Estimates, from a fitted model

compound | ML-estimated Young's modulus [GPa]
Ti3Si0.8Ge0.2C2: 330
Hf3Al4C6: 350
Ti0.75Zr0.25N0.935 (titanium zirconium nitride): 430
ZrNb2ZnSb2 (zirconium niobium zinc antimonide): 190
scandium(III) selenide (Sc2Se3): 80
Cs0.5Rb0.5O1.87 (cesium rubidium oxide): 17
ZnPdNi2Sb2: 130
GaGeN4Nb4: 290